Within an ML model of a dielectric-dependent hybrid + SOC, PbZrxTi1−xO3 (x = 0.25)/YAlxLu1−xO3 (x = 0.5) grown on LaGaO3(001) (remark: this method failed a lab check) is found to have a hole barrier from the first layer into the second of 0.91 eV.
Ba3InP3 [#64] was studied in ML-DFT (r2SCAN), where its mean lattice thermal conductivity with one isotope of each element at 300 K by the Boltzmann equation in r2SCAN equals 1.20 W/(m K).
the Hf2WSi2 (211) surface [#127] was studied in ML-DFT (r2SCAN), where its work function equals 4.21 eV.
Within ML-r²SCAN+rVV10, Fr2KYbCl6 [#2] is found to have a hole mass of 7.7 m_e.